Rough figures, taken from calculations and perturbed at random

Calculations on the Si–F complex (Si_{Hf}–F_{O}) in ferroelectric orthorhombic HfO2 with approximate HSE06 (remark: some electrons of F_O–Si_Hf(-2) may be the host's own; some electrons of F_O–Si_Hf(-3) may be the host's own) yield a transition level above valence band (-2/-3) of 5.36 eV.